A fitted model's guesses for possibly hypothetical materials

We ran ML-r2SCAN on SrPdGa (Pnma) and found that its intrinsic resistivity at 300 K is 35.2 μΩ-cm.
We ran ML-PBEsol + spin-orbit coupling on Pt2OsTe (P63/mmc) and found that its intrinsic resistivity at 300 K is 49 μΩ-cm.
We ran ML-PBEsol on Mg2HfB6 (Cmmm) and found that its intrinsic resistivity at 300 K is 8.9 μΩ-cm.
We ran ML-PBEsol + spin-orbit coupling on Sr3Tm6AlSn3Pd4 (Pmma) and found that its intrinsic resistivity at 300 K is 73 μΩ-cm.
When La9Al9Si8S (C2/m) is calculated with ML-r2SCAN, the intrinsic resistivity at 300 K is 87 μΩ-cm.
When K2AsPd12Se5 (P4/nmm) is calculated with ML-PBEsol + spin-orbit coupling, the intrinsic resistivity at 300 K is 103 μΩ-cm.
When LuNi4B (P6/mmm) is calculated with ML-r2SCAN, the intrinsic resistivity at 300 K is 16.8 μΩ-cm.
We ran ML-r2SCAN on Nb2Zn2Al (Cmmm) and found that its intrinsic resistivity at 300 K is 21.0 μΩ-cm.
When Pt5Se4 (I4/m) is calculated with ML-r2SCAN, the intrinsic resistivity at 300 K is 31.2 μΩ-cm.
We ran ML-r2SCAN on ScCoSi (Pnma) and found that its intrinsic resistivity at 300 K is 65 μΩ-cm.
We ran ML-r2SCAN on La15Sn6HgSb8 (Amm2) and found that its intrinsic resistivity at 300 K is 103 μΩ-cm.
When NiV3Si4 (Pm) is calculated with ML-r2SCAN, the intrinsic resistivity at 300 K is 70 μΩ-cm.
We ran ML-r2SCAN on AcReH9 (P63/mmc) and found that its intrinsic resistivity at 300 K is 78 μΩ-cm.
We ran ML-r2SCAN on Ca3V2CuSnPd3 (Fm-3m) and found that its intrinsic resistivity at 300 K is 79 μΩ-cm.
When Ni3Pd (P63/mmc) is calculated with ML-r2SCAN, the intrinsic resistivity at 300 K is 3.75 μΩ-cm.
We ran ML-PBEsol + spin-orbit coupling on YAlP (P-6m2) and found that its intrinsic resistivity at 300 K is 27.6 μΩ-cm.
When PtO2Al6 (P-62m) is calculated with ML-r2SCAN, the intrinsic resistivity at 300 K is 18.4 μΩ-cm.
We ran ML-r2SCAN on SrTlSi (P-6m2) and found that its intrinsic resistivity at 300 K is 77 μΩ-cm.
We ran ML-r2SCAN on HfCuSi (I4/mmm) and found that its intrinsic resistivity at 300 K is 11.2 μΩ-cm.
We ran ML-r2SCAN on Ca2Au6Be (Fm-3m) and found that its intrinsic resistivity at 300 K is 14.5 μΩ-cm.
We ran ML-r2SCAN on CoBaGe2 (Pnma) and found that its intrinsic resistivity at 300 K is 94 μΩ-cm.
When Sr18Er6Hf3ScS32 (Fm-3m) is calculated with ML-r2SCAN, the intrinsic resistivity at 300 K is 67 μΩ-cm.
We ran ML-PBEsol + spin-orbit coupling on Ca3Sn7 (Cmmm) and found that its intrinsic resistivity at 300 K is 39.9 μΩ-cm.
When SrGaSn (P3m1) is calculated with ML-r2SCAN, the intrinsic resistivity at 300 K is 63 μΩ-cm.
We ran ML-r2SCAN on Ga3Co2ReSi (P21/m) and found that its intrinsic resistivity at 300 K is 38.1 μΩ-cm.
We ran ML-PBEsol + spin-orbit coupling on Pu3Zr3Pd9I7Cl (Pmn21) and found that its intrinsic resistivity at 300 K is 167 μΩ-cm.
When CeCu2Sn2 (P4/nmm) is calculated with ML-r2SCAN, the intrinsic resistivity at 300 K is 26.5 μΩ-cm.
We ran ML-PBEsol + spin-orbit coupling on NiVTe2 (P21/c) and found that its intrinsic resistivity at 300 K is 154 μΩ-cm.
When Sc3GeN4 (Pm-3m) is calculated with ML-PBEsol, the intrinsic resistivity at 300 K is 24.0 μΩ-cm.
When Fe4CuBP2N2 (I4/mmm) is calculated with ML-r2SCAN, the intrinsic resistivity at 300 K is 45.4 μΩ-cm.
We ran ML-PBEsol on Al3Se2 (R-3m) and found that its intrinsic resistivity at 300 K is 23.6 μΩ-cm.
When Li3NdAs (P4/nmm) is calculated with ML-r2SCAN, the intrinsic resistivity at 300 K is 34.3 μΩ-cm.